Estimates, from a fitted model

For each compound: ML-estimated ΔH_f [eV per atom]; ML-estimated thermal conductivity [W/(m K)]; ML-estimated Debye temperature [K]
Pr-Sc compound PrSc5: -0.11 10.6 280
yttrium boride (Y6B23): -0.60 46.0 838
Nb0.762B1.4Ga0.6: -0.55 28.5 643
Co-Pt compound CoPt8: -0.04 48.1 260
Co-Pt-Cr compound Co0.8Pt0.2Cr2: -0.01 7.4 478
Te7Ge4Br2: -0.26 0.71 163
Ba2Sr3Te4O10: -2.23 1.42 274
Ti-Ni compound TiNi5: -0.30 25.4 445